Estimates, from a fitted model

For each compound: ML-estimated microhardness [GPa]; ML-estimated formation energy [eV/atom]; ML-estimated mean atomic volume [Å³]; ML-estimated shear modulus [GPa]; ML-estimated highest phonon frequency [cm-1]
ordered Cd0.5Zn0.5Te2 1.8 -0.33 29.2 20.1 181
AsNiIr 2.9 -0.29 13.19 65 289
Mo7B3 21 -0.32 12.29 161 570
BMg6N5 7.3 -1.01 12.32 51 1461
Co0.0978Rh0.8802Ru0.026Pt0.006Ni0.006As 7.4 -0.49 15.17 72 305
Hf2TaGaSb6 4.8 -0.45 23.1 49.4 216
Te2.3Pt2Sn0.7 2.8 -0.39 23.5 28.2 186
YSi12 9 -0.09 18.96 55 483
PbS3Tl4 0.64 -0.38 27.5 12.5 224
GdNiFeIr [Fm-3m] 4.6 -0.40 16.08 45.5 244
Ti0.93La0.07P 10 -1.27 16.19 85 416
HfZrMoC3 21 -0.78 11.83 178 685
Al4SiGe4 4.6 -0.08 20.2 41.4 387
Ta0.99Re0.01 1.2 -0.03 18.06 70 175
SrLaCuS3 2.6 -1.95 23.1 30.1 289
Sr3BiTe 1.8 -1.28 36.8 20.9 149
Ti0.9Nb0.1C 31 -0.96 10.56 196 683
Ru0.9Al0.1B2 19 -0.31 8.88 157 873
Mn2C 12 -0.11 9.62 102 607
K3SbO4 1.6 -1.85 18.04 18.9 652
Gd2Fe1.36Ge5.64 5.0 -0.54 18.34 52 279
K9NdFe4Te12 1.1 -0.88 35.4 8.7 240
Zr1.2Ni2Sn1.8 7.1 -0.60 17.16 63 253
Mo1.15Pt0.85 7.3 -0.26 15.19 117 270
Mn2.66Rh4.25Ir0.75P2 5.8 -0.59 13.54 81 385
HfCu5In2 3.8 -0.17 14.96 48.6 212
Mg(ScC)2 9 -0.59 13.88 76 583
Y2.97Nd0.03Ga5O12 15 -2.94 11.59 89 759
Ag1.99Cu0.01Cd0.88Fe0.12SnS4 1.7 -0.44 24.0 15.7 342
Yb2Dy2Tl 0.9 -0.31 31.4 21.0 122
TiFeNi 7.8 -0.34 12.82 67 340